Learned estimates of DFT results (not calculations)

Within ML-r2SCAN+U, Ni3(PO4)2 (nickel(II) phosphate) [P-1] is found to have an effective mass (holes) of 7.6 m_e.
Within ML-r2SCAN+rVV10, Li2Mg3Br6Cl2 [C2/m] is found to have an effective mass (holes) of 2.11 m_e.
Within ML-r2SCAN+U, CoNiF5 [Cmc2_1] is found to have an effective mass (holes) of 13.3 m_e.
AcAlS3 [Pnma] was studied in ML-DFT-r2SCAN, where its effective mass (holes) equals 0.88 m_e.
Y3Mg2AlSi2O12 garnet [I4_1/acd] was studied in ML-DFT-r2SCAN, where its effective mass (holes) equals 5.1 m_e.
K2Ca2US6 [C2/m] was studied in ML-r2SCAN+rVV10, where its effective mass (holes) equals 2.60 m_e.
KCrF4 [P4mm] was studied in ML-r2SCAN+U, where its effective mass (holes) equals 14.9 m_e.
Within ML-DFT-r2SCAN, BaCuAs2O7 [Pnma] is found to have an effective mass (holes) of 14.6 m_e.